Q: What does an ML model of a dielectric-dependent hybrid with spin–orbit coupling give for β-Al0.5Ga1.5O3/β-Al0.75In0.5Ga0.75O3 on β-Al0.25In0.25Ga1.5O3(001) (remark: this method failed a lab check)?
A: The Ec(β-Al₀.₇₅In₀.₅Ga₀.₇₅O₃) - Ec(β-Al₀.₅Ga₁.₅O₃) is -0.23 eV.

Q: What does ML-DFT-PBEsol give for the (211) face of fcc arsenic?
A: The surface formation energy is 0.43 J/m^2.

Q: What does ML-DFT (r2SCAN) give for the Ag host with La solute at T = 700 K?
A: The ΔG_seg (bulk → GB) is -0.91 eV.

Q: What does ML-r²SCAN+rVV10 with HSE06 band edges give for Ti₃AlN (110) [Pm-3m] on a KBr (100) [Fm-3m] substrate, coincidence cell 2 (remark: this method failed a lab check)?
A: The n-type barrier height is 0.58 eV.

Task: estimate the ML-DD-r²SCANH with spin-orbit coupling result for AgInSe₂ (AISe) (space group No. 122).
Answer: predicted bandgap energy 1.01 eV

Q: What does ML-r²SCAN+rVV10 with HSE06 band edges give for SrPd₅ (10-10) [P6/mmm] on a Si₃N₄ (10-10) [P31c] substrate (remark: this method failed a lab check)?
A: The n-type barrier height is 4.30 eV.

Task: estimate the ML-HSEsol result for MgTl₄Te₇ (space group No. 1).
Answer: ε∞ 12.6

Q: What does ML-r²SCAN+rVV10 give for LaMg (110) [Pm-3m] on NdOBr (001) [P4/nmm] (remark: this method failed a lab check)?
A: The W_sep is 0.35 J/m^2.